Machine-learning estimates, not calculations

We ran ML-predicted r2SCAN+rVV10 on the Pd₃Sn(111) (Pm-3m)/ZnGa₂O₄(111) (Fd-3m) interface (remark: this method failed a lab check: work of separation) and found that its interface separation energy is 2.34 J/m².
When the W(100) (Pm-3n)/CaSO₄(010) (Cmcm) interface is calculated with ML-predicted r2SCAN+rVV10 (remark: this method failed a lab check: work of separation), the interface separation energy is 0.87 J/m².